Estimates from a network trained on simulations for real and hypothetical materials (not calculations)

Calculations on monolayer SnSe2 on WSi2(110) with ML-r²SCAN+rVV10 with HSE06 band edges (remark: this method failed a lab check) yield an electron barrier of 0.1 eV.
With ML-r²SCAN, we obtain for trigonal C10H8N4 (P3121) an electron effective mass of 4 m_e.